Machine-learning estimates, not calculations

Compound, Method, Remark, Result
P63/mmc Tc(10-11) on F-43m CuCl(110), surrogate r²SCAN+rVV10, this method failed a lab check: work of separation, work of separation (WoS) 2.15 J m⁻²
AgScO₂ (0001) (R-3m)/ScPO₄ (100) (I4₁/amd) interface, surrogate r²SCAN+rVV10, -, work of separation (WoS) 0.69 J m⁻²
P-6m2 WC(10-11) on Pm-3m NbRh3(110), surrogate r²SCAN+rVV10, -, work of separation (WoS) 4.99 J m⁻²
TiSi₂ (010) (Cmcm)/RuGe (110) (P2₁3) interface, surrogate r²SCAN+rVV10, this method failed a lab check: work of separation, work of separation (WoS) 3.08 J m⁻²
Ru (0001) (P6₃/mmc)/CaSe (100) (Fm-3m) interface, surrogate r²SCAN+rVV10, this method failed a lab check: work of separation, work of separation (WoS) 1.28 J m⁻²
TaO₂ (101) (P4₂/mnm)/RuP₂ (001) (Pnnm) interface, surrogate r²SCAN+rVV10, this method failed a lab check: work of separation, work of separation (WoS) 2.34 J m⁻²
Ba(110) on Ta2O5(110) (B-type pentoxide structure), surrogate r²SCAN+rVV10, this method failed a lab check: a work of adhesion's change between two substrates, interfacial cleavage energy 1.74 J m⁻²
Rb₂TeCl₆ (110) (Fm-3m)/MnF₂ (110) (P4₂/mnm) interface, surrogate r²SCAN+rVV10, -, work of separation (WoS) 0.38 J m⁻²
Ti₂AlN (0001) (P6₃/mmc)/YSi₂ (10-11) (P6/mmm) interface, surrogate r²SCAN+rVV10, -, work of separation (WoS) 3.46 J m⁻²
Sb₂Te (0001) (P-3m1)/Ba₃As₂O₈ (0001) (R-3m) interface, surrogate r²SCAN+rVV10, this method failed a lab check: work of separation, work of separation (WoS) 0.22 J m⁻²
CrSb (10-10) (P6₃/mmc)/HfN (100) (Fm-3m) interface, surrogate r²SCAN+rVV10, -, work of separation (WoS) 1.29 J m⁻²
F-43m TiPtGe(110) on I4/mmm Tb2O2Te(103), surrogate r²SCAN+rVV10, -, work of separation (WoS) 1.65 J m⁻²
P63/mmc Tm(0001) on Pbam Ru5Si3(110), surrogate r²SCAN+rVV10, -, work of separation (WoS) 4.35 J m⁻²
SrRuO₃ (100) (Pnma)/ZrCoBi (110) (F-43m) interface, surrogate r²SCAN+rVV10, this method failed a lab check: work of separation, work of separation (WoS) 2.15 J m⁻²
V₆C₅ (0001) (P3₁12)/CsS (010) (Immm) interface, surrogate r²SCAN+rVV10, this method failed a lab check: work of separation, work of separation (WoS) 1.47 J m⁻²
Al₃Sc (111)/ZrSiO₄ (100) (zircon structure) interface, surrogate r²SCAN+rVV10, this method failed a lab check: a work of adhesion's change between two substrates, interfacial cleavage energy 1.09 J m⁻²